Output of a DFT surrogate for real and hypothetical materials (not first-principles results):

When Sn₈Ni₆Co₃V₈Li₃ [R3m] is calculated with ML-r2SCAN+rVV10, the shear modulus is 70 GPa.
We ran ML-r2SCAN on a solid solution of gold in ruthenium at a temperature of 850 K and found that its free energy of segregation to grain boundaries is -0.68 eV.
We ran ML-r2SCAN+rVV10 on LiLa3Ga10 [Pmmm] and found that its predicted band gap is 0.00 eV.
When a (0 0 1)-oriented Zn₂TcTi₃ surface [P4/mmm] is calculated with an ML model of the study of adsorption in HSE06+D4 (starting from r2SCAN+rVV10's structures), the adsorption energy of CO by HSE06+D4 is -3.62 eV.
When silver(I) disulfate [P1̄] is calculated with ML-GW (G₀W₀@r2SCAN), the predicted band gap is 5.46 eV.
We ran ML-r2SCAN+rVV10 on amorphous germanium-silicon-tellurium-selenium (12 at.% Ge, 13 at.% Si, 61 at.% Te and 14 at.% Se) (remark: a learned potential made the glass) and found that its Young's modulus is 17.4 GPa.
We ran an ML model of the study of a defect (r2SCAN, against HSE06's band edges) on interstitial H in Sr3Sc4O9 [P21] (remark: further charges may be stable) and found that its defect's formation energy in mid-gap, under the growth that favours it is 0.62 eV.
When amorphous Ga-doped SnO₂ (22 cation % Ga) is calculated with ML-r2SCAN (remark: a learned potential made the glass), the static dielectric constant is 14.1.
When HfN (100)/ML GaTe is calculated with ML-r2SCAN+rVV10 with HSE06 band edges (remark: this method failed a lab check), the electron barrier is 0.39 eV.
When Hg₄TeS₃ [Pmm2] (300 K) is calculated with ML-r2SCAN+rVV10, the isotopically pure lattice thermal conductivity is 0.38 W/(m K).
When C8H10N8O2 [P21/c] is calculated with ML-r2SCAN+rVV10, the shear modulus is 7.9 GPa.
When an amorphous SiO₂/HfO₂ stack with an oxide layer whose cations are 50% gallium and 50% niobium is calculated with ML-r2SCAN (remark: a learned potential made the glass; this method failed a lab check; the HfO2 is largely crystalline), the threshold shift is 0.001 V.
We ran ML-r2SCAN+rVV10 on amorphous lithium-germanium-antimony-sulfur (8 at.% Li, 41 at.% Ge, 26 at.% Sb and 25 at.% S) (remark: a learned potential made the glass) and found that its density is 4.75 g/cm³.
When the 6H-SiC (0001̄)/LaS interface is calculated with ML-r2SCAN with HSE06 band edges (remark: this method failed a lab check), the electron barrier is 2.55 eV.
We ran ML-r2SCAN+rVV10 with HSE06 band edges on ZrSiTe/ML ZrS₂ (remark: this method failed a lab check) and found that its electron barrier is 0.29 eV.
When ZnMgSi₂As₄ [Pc] is calculated with ML-r2SCAN, the shear modulus is 38.1 GPa.
We ran ML-HSE06 on CrMgO₂ [P6₃/mmc] and found that its electronic permittivity is 4.21.
We ran ML-r2SCAN+rVV10 on a (1 2 0)-oriented TlCsGe₂S₄ surface [P2₁/c] and found that its surface energy is 0.27 J/m².
When substitutional Li on the Zn site in zinc telluride is calculated with ML-DD-RSH-CAM (remark: further charges may be stable), the transition level above valence band (0/-1) is 0.05 eV.
When antisite vanadium on the Cu sublattice in VCu₂RbSe₄ [Ama2] is calculated with ML-HSE06 (remark: further charges may be stable), the transition level above valence band (+1/0) is 0.71 eV.
When Fddd TiSi₂ (001)/Fm3̄m Li₂S (111) is calculated with ML-r2SCAN+rVV10 (remark: this method failed a lab check), the work of separation is 0.60 J/m².
We ran ML-r2SCAN on a dilute Ta solute in In [P63/mmc] and found that its heat of solution from its element is 2.03 eV.
We ran ML-HSE06 with spin–orbit coupling on the junction between GaSb and Al₀.₆₂₅In₀.₃₇₅As, pseudomorphic on InAs₀.₅₆₂₅P₀.₄₃₇₅(110) (remark: this method failed a lab check) and found that its hole barrier from the first layer into the second is 0.98 eV.
When a-HfO₂ with a largely disordered Zn metal gate, with 7 O/nm² at the interface is calculated with ML-r2SCAN (remark: a learned potential made the glass), the unrelaxed work of separation is 3.35 J/m².